* Rh₄Pt₄P (rhodium platinum phosphide) (#139): ML-r2SCAN meta-GGA intraband plasma frequency 5.22 eV
* intermetallic Mg₂Pt₅Cu (#107): ML-r2SCAN meta-GGA intraband plasma frequency 4.35 eV
* intermetallic CoPd₂Sn₄ (#166): ML-r2SCAN meta-GGA intraband plasma frequency 4.51 eV
* intermetallic Pd₇Sn₃ (#12): ML-r2SCAN meta-GGA intraband plasma frequency 4.57 eV
* Rh3InGe2 (Cmmm): ML-r2SCAN meta-GGA intraband plasma frequency 5.06 eV
* HfZr4Ru (C2/m): ML-r2SCAN meta-GGA intraband plasma frequency 3.43 eV
* Tb₆Ti₅Ge₁₀Ir₉ (#146): ML-r2SCAN meta-GGA plasma energy ħω_p (r2SCAN) 1.64 eV
* Zr₆SnSi₂ (zirconium tin silicide) (#140): ML-r2SCAN meta-GGA intraband plasma frequency 2.72 eV